Neither calculated nor measured, every value below is a machine-learned model's estimate of what the named method would find. Some random noise has been added.

Our ML-predicted r2SCAN+rVV10 estimate of the relaxed work of adhesion for the Mg(0001)-on-TiB(101) interface carrying phosphorus at 1.08 monolayer coverage (remark: this method has passed no lab check, and failed one on pairs that react) is 1.7 J/m^2.
Turning to a monovacancy with two B and two Bi substituted in its first shell in diamond-cubic Ge (Fd-3m), the ML-predicted HSE06 hybrid DFT total complex binding energy (summed formation energies of the neutral constituents minus that of the neutral cluster) amounts to about 3.5 eV.
The entry for TiAl(101) deposited over 2.9 atoms/nm² of fluorine on CaO(001) (remark: this method failed a lab check: a work of adhesion's change between two substrates) records the ML-predicted r2SCAN+rVV10 work of adhesion (energy per area to part the interface into relaxed surfaces, leaving the impurity where the energy is lower) as 1.12 J/m^2.
We report the ML-predicted r2SCAN+rVV10 relaxed work of adhesion for the Pt(001)/GaPO4(01-12) junction incorporating aluminum impurities at 6.7e14 cm⁻² (remark: this method failed a lab check: a work of adhesion's change between two substrates) as 1.6 J/m^2.
Based on ML-predicted HSE06 hybrid DFT, the binding energy (positive if they attract) (between neutral defects) for a pair made of Sb substituting for Se and As substituting for Se in 2H-WSe₂ (P6₃/mmc) is estimated at about 0.43 eV.
